Machine-learned estimates follow: all values approximate what the named method would give, and none is a calculation or measurement. Some random noise has been added.

For the N_i–S_i center in c-BN, we find the ML-predicted hybrid DFT (HSE06) association energy (> 0 is attractive) for neutral defects to be 4.3 eV.
Property: bulk-to-interface segregation energy; system: the H interstitial placed at the a-In₀.₉P₀.₁O₁.₆-on-Si(100) interface (remark: an idealized interface; a learned potential made the glass); ML-predicted DFT (r2SCAN) value: -2.0 eV.
Evaluating the relaxed work of adhesion for the Au(001)/ReB₂(101̄0) (rhenium diboride structure) interface with 1.4e15 Mg atoms per square centimetre (remark: not checked against measurements) with ML-predicted DFT (r2SCAN) gives 2.1 J/m^2.
Within ML-predicted DFT (r2SCAN), the work of separation (relaxed, with the impurity staying on whichever surface gives the lower energy) for Nb(110) on SrO-terminated SrTiO₃(001) (cubic perovskite structure) with F at a coverage of 0.20 ML between them (remark: not checked against measurements) comes to 0.50 J/m^2.
The ML-predicted hybrid DFT (HSE06) prediction for the complex binding energy for neutral defects (isolated defects minus complex) of a defect pair of H replacing O and an interstitial Sc atom (H_O–Sc_i) in zinc oxide is about 0.1 eV.
Turning to a vanadium-for-Si substitution next to a Se-for-Si substitution in zinc-blende Si0.5Ge0.5 (compositionally ordered alloy), the ML-predicted hybrid DFT (HSE06) binding energy Eb (neutral defects, energy released on pairing) amounts to 1.2 eV.
